Approximate values: calculated results with some random noise added.

For a system consisting of migration of the Zn_Cu–Vac_Cu pair in cubic Cu (Fm-3m, fcc), the approximate DFT (r2SCAN) activation energy of diffusion is about 1.82 eV.
Approximate DFT (r2SCAN) | interstitial oxygen at the interface of Si0.75Ge0.25 grown on (110)-oriented silicon (1.19 x 10^14 cm^-2) (remark: the alloy is an ordered stand-in) | segregation energy (from the interior of Si0.75Ge0.25) | 0.0 eV
With the approximate DFT (r2SCAN) functional, the solute-vacancy binding energy (positive if they attract) for vacancy-mediated vanadium diffusion on the Ag sublattice in cubic Ag (Fm-3m, fcc) works out to about 0.08 eV.
For the binding energy (positive if they attract) (Ga_Mg(+1) + H_i(-1) → Ga_Mg–H_i(0)) for interstitial H paired with Ga substituting for Mg (H_i–Ga_Mg) in periclase (MgO), the approximate hybrid DFT (HSE06) value is about 1.3 eV.
For Si substituting for Al paired with Mg substituting for Al (Si_Al–Mg_Al) in rhombohedral LaAlO3, approximate DFT (r2SCAN) gives the lowest energy found relative to the nearest pair (charge 0, 5.36 Å apart) as about 0.3 eV.
For the binding energy (positive if they attract) (H_i(+1) + O_i(-2) → H_i–O_i(-1)) of an O self-interstitial paired with interstitial H (O_i–H_i) in bixbyite In2O3, approximate hybrid DFT (HSE06) yields 1.7 eV.
Based on approximate r2SCAN+rVV10 with HSE06 band edges, the valence offset (film less substrate) for I4/mmm SrO2(001) on P63mc GaN(10-10) is estimated at about -0.69 eV.
The approximate HSE06 with spin–orbit coupling functional places the segregation energy from the bulk for the boron impurity occupying silicon site 1 in plane 2, surrounded by 4 Si, at an amorphous Ti0.50Si0.50 contact on silicon (sample 26) at -1.10 eV.
